Predictions of a model fitted to DFT:

## Rh(111) on Mo2N(101) (anti-anatase structure)
ML-r²SCAN+rVV10 results
remark: this method failed a lab check
ideal work of separation: 4.04 J/m2

## Te₂CuMnSe₅ (Cmc2₁, #36)
ML-r²SCAN+rVV10 results
free-carrier plasma frequency: 1.78 eV